{"formula": "Y3ScO6", "sg": "Ia-3", "case": "interstitial Sc", "xc": "ML-r2SCAN with HSE06 band edges", "remark": "further charges may be stable", "E(0/1+) - E_VBM [eV]": 4.69}
{"formula": "Ti3GaC", "sg": "P6322", "case": "(0001) surface", "xc": "ML-DFT-r2SCAN", "surface formation energy [J m-2]": 2.31}
{"formula": "BaWO4 (101)/V (110) interface", "xc": "ML-r2SCAN+rVV10 with HSE06 band edges", "Schottky barrier height for electrons [eV]": 1.13}
{"formula": "SrMgB2Se5(310) surface", "sg": "C2/c", "xc": "ML-DFT-r2SCAN", "IP [eV]": 5.50}